These notes report only estimates from a machine-learned model of what the named methods would give, not calculations or measurements. Some random noise has been added.

For reference, the ML-predicted r2SCAN work of separation after relaxation for the Au(111)-on-CuAl2-type Ta2Si(112) interface carrying 1/2 ML of O (remark: not checked against measurements) is 0.66 J/m².
The stepwise interstitial binding energy that ML-predicted HSE06 assigns to silicon containing one Zn atom in an interstitial position attached to a vacant site bordered by three Ga in substitutional positions (remark: all defects neutral) is 2.9 eV.
ML-predicted r2SCAN puts the work of separation (relaxed, with the impurity staying on whichever surface gives the lower energy) for an overlayer of Mo(110) on polar orthorhombic hafnia-type HfO2(100) with 0.91 ML of S at the buried interface (remark: not checked against measurements) at 0.2 J/m2.
The ML-predicted r2SCAN result for the work of adhesion (energy per area to part the interface into relaxed surfaces, leaving the impurity where the energy is lower) of the W(110)-on-rock salt-type NbN(110) interface carrying B at an areal density of 9.7 nm^-2 (remark: not checked against measurements) is about 4.0 J/m².
